ML-r2SCAN+rVV10 predicts that Ba₃U₂VS₉ in #164 has an electron effective mass of 4.7 m_e.
ML-r2SCAN+rVV10 predicts that Tl₂CdSnS₄ in #121 has an electron effective mass of 0.43 m_e.
ML-r2SCAN+rVV10 predicts that TlSbP2S6 in P21 has an electron effective mass of 1.48 m_e.
ML-r2SCAN+rVV10 predicts that MgZnTe₂ in #6 has an electron effective mass of 0.192 m_e.
ML-r2SCAN+rVV10 gives CsKH2Cl4 in I422 an electron effective mass of 0.44 m_e.
ML-r2SCAN+rVV10 predicts that NaSbH₂Cl₈ in #2 has an electron effective mass of 2.8 m_e.
ML-r²SCAN predicts that Na₂WZrN₄ in #10 has an electron effective mass of 0.61 m_e.
ML-r²SCAN predicts that orthorhombic Ca₂Sn has an electron effective mass of 0.34 m_e.